Surrogate-model predictions

| formula | system | functional | binding energy E_b (positive = bound) for Ca_Hf′′ + Hᵢ′ -> (Ca_Hf–Hᵢ)′′′ [eV] |
|---|---|---|---|
| ferroelectric orthorhombic hafnium dioxide | Ca–H defect pair (Ca_Hf–Hᵢ) | estimated HSE06 | 0.15 |